Calculated results with some random noise added

{"compound": "HfO2", "space_group": "P21/c", "system": "Na atom at an interstitial site with charge +1, monoclinic", "method": "approximate HSE06", "migration energy (within the (-1 0 2) plane) [eV]": 2.34}
{"compound": "YOF", "space_group": "R-3m", "system": "C migration by the interstitial mechanism, rhombohedral, charge +4", "method": "approximate r2SCAN", "remark": "In r2SCAN a form with the displaced host atom further from the guest, or the host further rearranged, lies up to 0.2 eV below the lowest compact form; In r2SCAN the search met a form with two or more host atoms on other elements' sites, 1.8 eV under the path's top", "long-range migration barrier (within the (0 0 1) plane) [eV]": 1.59}
{"compound": "Sc2O3", "system": "+2 state of Mg atom at an interstitial site, bixbyite", "method": "approximate HSE06", "remark": "1 of the search's elastic bands or relaxations gave no result, which could hide a lower path", "migration enthalpy (in all three dimensions) [eV]": 1.7}
{"compound": "hcp Ru", "system": "Zn substituting Ru and migrating via a Ru vacancy", "method": "approximate r2SCAN", "energy barrier for diffusion (excluding formation) (in all three dimensions) [eV]": 1.94}
{"compound": "CdTe", "space_group": "F-43m", "system": "Br_int, q = -1, zinc-blende", "method": "approximate r2SCAN", "migration energy (in all three dimensions) [eV]": 0.84}
{"compound": "ZrN", "system": "mobile interstitial H, rock-salt", "method": "approximate r2SCAN", "kinetic barrier to long-range diffusion (in all three dimensions) [eV]": 1.1}
{"compound": "ZnO", "space_group": "P63mc", "system": "migration of interstitial bromine, wurtzite, charge +1", "method": "approximate HSE06", "remark": "In r2SCAN a form with the displaced host atom further from the guest, or the host further rearranged, lies up to 0.2 eV below the lowest compact form", "kinetic barrier to long-range diffusion (within the (0 0 1) plane) [eV]": 0.73}
{"compound": "cubic BN", "system": "P substituting N and migrating via a N vacancy carrying total charge +1", "method": "approximate HSE06", "migration energy (in all three dimensions) [eV]": 7.43}
{"compound": "C", "system": "diffusing Ti interstitials in charge state 0, diamond-cubic", "method": "approximate r2SCAN", "migration barrier (in all three dimensions) [eV]": 1.6}
{"compound": "NiSi2", "system": "vacancy-mediated Mo_Ni (V_Ni partner), fluorite-type", "method": "approximate r2SCAN", "remark": "In r2SCAN the search met a form with two or more host atoms on other elements' sites, 2.7 eV under the path's top; The r2SCAN search in 96 sites also met a path whose top is at only about 2.5 eV", "migration barrier (in all three dimensions) [eV]": 3.03}
{"compound": "Si2N2O", "space_group": "Cmc21", "system": "migration of interstitial Pd, orthorhombic, charge 0", "method": "approximate r2SCAN", "diffusion barrier (along [0 0 1]) [eV]": 0.06}
{"compound": "Cu", "system": "B interstitial, fcc", "method": "approximate r2SCAN", "migration enthalpy (in all three dimensions) [eV]": 0.92}
{"compound": "WSe2", "space_group": "P63/mmc", "system": "interstitial As [0], bulk 2H, unpaired electrons: 1", "method": "approximate HSE06", "migration barrier (within the (0 0 1) plane) [eV]": 0.63}
{"compound": "Ta", "space_group": "Im-3m", "system": "Ag_Ta bound to a nearest-neighbour Ta vacancy, bcc", "method": "approximate r2SCAN", "migration barrier (in all three dimensions) [eV]": 1.6}
{"compound": "BAs", "space_group": "F-43m", "system": "Na interstitial in the +1 charge state, zinc-blende", "method": "approximate r2SCAN", "migration enthalpy (in all three dimensions) [eV]": 1.91}
{"compound": "rutile GeO2", "system": "Li(i) with charge +1", "method": "approximate HSE06", "activation energy for migration (along [0 0 1]) [eV]": 0.02}